Surrogate-model predictions

m-HfO2, Mo_Hf-Cu_i pair
functional: ML-predicted HSE06
complex binding energy for total charge -3: 0.63 eV